R-3m Ca2AsI(0001) on P41212 SiO2(101); ML-r²SCAN+rVV10; minimum atom–atom distance between film and substrate 2.25 Å
cubic RuSe2(100)/hexagonal Sc5Si3(0001); ML-r²SCAN+rVV10; minimum atom–atom distance between film and substrate 2.49 Å
cubic Laves phase YRh2(100)/rhombohedral MoS2(0001); ML-r²SCAN+rVV10; minimum atom–atom distance between film and substrate 2.31 Å
cubic GaSb(110)/cubic SiC2N4(110); ML-r²SCAN+rVV10; minimum atom–atom distance between film and substrate 1.99 Å
hexagonal CuScO2(11-20)/body-centered cubic W(100), fit 3; ML-r²SCAN+rVV10; minimum atom–atom distance between film and substrate 1.99 Å
P-3m1 Tm2O2S(0001) on Cmcm BaZnOS(001); ML-r²SCAN+rVV10; minimum atom–atom distance between film and substrate 2.34 Å
Pbcn W2C(101) on P-3m1 SnS2(0001); ML-r²SCAN+rVV10; minimum atom–atom distance between film and substrate 2.30 Å
cubic ScS(100)/kesterite-type Cu2ZnSnS4(100); ML-r²SCAN+rVV10; minimum atom–atom distance between film and substrate 2.52 Å